Approximate values from a learned model for known or invented materials

We ran ML-r2SCAN meta-GGA on Na2TaGaBi2S7 in P21/m and found that its modulus of rigidity (G) is 17.3 GPa. We ran ML-r2SCAN+rVV10 on AuCuSe in Cmcm, No. 63 and found that its modulus of rigidity (G) is 11.9 GPa. When InPtRhSb in P3, No. 143 is calculated with ML-r2SCAN+rVV10, the modulus of rigidity (G) is 48.0 GPa. When Be4MgN4 in R-3m, No. 166 is calculated with ML-r2SCAN meta-GGA, the modulus of rigidity (G) is 149 GPa. We ran ML-DFT (PBEsol) on ordered Be2GaSi0.5Ge1.5N5 in P-1, No. 2 and found that its modulus of rigidity (G) is 133 GPa. When Al2Ga2BaTe7 in P21/c, No. 14 is calculated with ML-r2SCAN meta-GGA, the modulus of rigidity (G) is 13.0 GPa. When ScHf2Al3 in Imma is calculated with ML-r2SCAN meta-GGA, the modulus of rigidity (G) is 65 GPa. When Zr3CsTe2 in P4/nmm, No. 129 is calculated with ML-r2SCAN meta-GGA, the modulus of rigidity (G) is 21.1 GPa. We ran ML-r2SCAN+rVV10 on In2SiPdSeS5 in Cc, No. 9 and found that its modulus of rigidity (G) is 16.6 GPa. We ran ML-DFT (PBEsol) on VHf24B15 in Imm2, No. 44 and found that its modulus of rigidity (G) is 115 GPa. We ran ML-r2SCAN+U on V2Mn2BaO8 in I41/acd, No. 142 and found that its modulus of rigidity (G) is 40.9 GPa. We ran ML-r2SCAN meta-GGA on Sr7NaO7F in P213, No. 198 and found that its modulus of rigidity (G) is 46.9 GPa. When Co3Sn2SeS in R3m is calculated with ML-r2SCAN meta-GGA, the modulus of rigidity (G) is 56 GPa. When CoNiGe6Ru in Pmmn, No. 59 is calculated with ML-r2SCAN meta-GGA, the modulus of rigidity (G) is 72 GPa. When SnPdPt4CoSr in Pmmn, No. 59 is calculated with ML-r2SCAN meta-GGA, the modulus of rigidity (G) is 47.0 GPa. We ran ML-r2SCAN meta-GGA on C20H13ClO2S in P-1 and found that its modulus of rigidity (G) is 4.56 GPa.